Estimated by a model fitted to DFT

ML-predicted HSE06 gives Fe on Al's site next to La on Al's site in sapphire (Al2O3) (remark: shallow levels aren't counted) a transition level above valence band (+2/+1) of 0.59 eV.
ML-predicted HSE06 predicts that As on Zn's site next to interstitial Cr in sphalerite ZnTe (remark: shallow levels aren't counted) has a transition level above valence band (0/-1) of 1.31 eV.
ML-predicted HSE06 predicts that the first-neighbour pair formed by substitutional Ge on the Si site and the Y-on-Si substitution in low quartz (SiO2) (remark: shallow levels aren't counted) has a transition level above valence band (+2/+1) of 0.15 eV.
ML-estimated HSE06 gives the 1NN complex of Sn occupying one Si site with an interstitial Fe atom in 4H-SiC in P63mc (remark: shallow levels aren't counted) a +2/+1 ionization level above the VBM of 0.41 eV.
ML-estimated HSE06 predicts that the Sn_In-Li_i pair in cubic InP in F-43m (remark: shallow levels aren't counted) has a +2/0 ionization level above the VBM of 1.32 eV.
ML-HSE06 predicts that the first-neighbour pair formed by the Be_i defect and substitutional Zr on the Ga site in β-Ga2O3 in C2/m (remark: shallow levels aren't counted) has a transition level above valence band (+3/+1) of 3.6 eV.
estimated HSE06 predicts that tellurium substituting for oxygen paired with an extra, interstitial beryllium atom in hexagonal La2O3 (remark: shallow levels aren't counted) has a E(+4/+2) − E_VBM of 1.6 eV.
surrogate HSE06 gives Cd replacing a Ga atom paired with Te replacing a N atom in wurtzite GaN (remark: shallow levels aren't counted) a transition level for +3/+2 relative to the VBM of 0.07 eV.
estimated HSE06 predicts that Au in place of one C atom paired with Be at a C site in C in Fd-3m (remark: shallow levels aren't counted) has a +1/0 ionization level above the VBM of 0.66 eV.
surrogate HSE06 predicts that the nearest-neighbour configuration of the Na-on-Hf substitution and a single Y atom replacing Hf in polar orthorhombic HfO2 (remark: shallow levels aren't counted) has a location of ε(-1/-2) above the valence band edge of 1.28 eV.
ML-predicted HSE06 gives C on Ge's site next to C on Si's site in zinc-blende SiGe (an ordered alloy) (remark: shallow levels aren't counted) a -1/-2 level relative to the VBM of 0.98 eV.
ML-predicted HSE06 predicts that one Al atom in place of a host Ti atom with La occupying one Ti site as its nearest neighbour in anatase (TiO2) (remark: shallow levels aren't counted) has a E(-1/-2) − E_VBM of 1.35 eV.